Estimates from a network trained on simulations (not simulated directly)

Calculations on NiSe₄Te₈ [No. 216] with ML-DFT (r2SCAN) (remark: without LO-TO splitting) yield a highest zone-center phonon of 210 cm-1.
With ML-DFT (r2SCAN), we obtain for Nd and Ru on each other's sites in NdRuGe [No. 129] (charge: 0) an energy to exchange two nearby atoms of 4.06 eV.